- orthorhombic Y4Zn3CuAu4 (No. 71): ML-r2SCAN meta-GGA Debye temperature 199 K
- rhombohedral Li4FeH6 (No. 167): ML-r2SCAN meta-GGA gap slope with pressure 21 meV/GPa
- Ca2AuGe (Pbcn): ML-r2SCAN meta-GGA reflectance (633 nm) 53.0 %
- hexagonal BeFe2SiGe (No. 194): ML-r2SCAN meta-GGA largest atomic moment 1.87 μB
- triclinic Li4BaSrCaGe2N6 (No. 1): ML-r2SCAN meta-GGA cohesive energy 3.99 eV/atom
- tetragonal CoGaInO4 (No. 91): ML-r²SCAN+U zero point energy 64.1 meV/atom
- tetragonal Mg2NiPt (No. 139): ML-r2SCAN meta-GGA lowest plasmon 14.8 eV
- Ba2Pd4InSn (R-3m): ML-r2SCAN meta-GGA lowest plasmon 9.4 eV